Estimated by a model fitted to DFT

compound & functional & remark & separation work [J m⁻²] \\
\hline
cubic LaMg$_2$(100)/orthorhombic Y$_3$Ge$_5$(001) interface & ML-r2SCAN+rVV10 & - & 2.17 \\
hexagonal NiSb(10-11)/cubic Ge(100) interface & ML-r2SCAN+rVV10 & this method failed a lab check: work of separation & 2.36 \\
cubic SrS(100)/trigonal PtS$_2$(0001) interface & ML-r2SCAN+rVV10 & - & 0.43 \\
L12 NbIr$_3$(110)/tetragonal CuGaS$_2$(101) interface & ML-r2SCAN+rVV10 & this method failed a lab check: work of separation & 2.39 \\
L21 Co$_2$MnSn(111)/hexagonal Tc(0001) interface & ML-r2SCAN+rVV10 & - & 4.7 \\
Pbcn V2C(010) on I4/mcm Mo5Si3(110) & ML-r2SCAN+rVV10 & - & 4.99 \\
trigonal La$_2$O$_3$(0001)/cubic BaO(100) interface & ML-r2SCAN+rVV10 & - & 0.53 \\
monoclinic BiVO$_4$(010)/tetragonal Ba$_2$HfS$_4$(001) interface & ML-r2SCAN+rVV10 & - & 0.92 \\
tetragonal Ba$_2$Nb$_5$O$_9$(001)/hexagonal NbB$_2$(10-11) interface & ML-r2SCAN+rVV10 & - & 1.71 \\
pyrite-type PdAs$_2$(111)/tetragonal Mn$_2$Au(110) interface & ML-r2SCAN+rVV10 & - & 2.35 \\
rhombohedral Ni$_3$S$_2$(10-11)/cubic CoAl(111) interface & ML-r2SCAN+rVV10 & - & 2.87 \\
P4/mmm FePt(101) on I4/mmm NbGa3(001) & ML-r2SCAN+rVV10 & - & 3.71 \\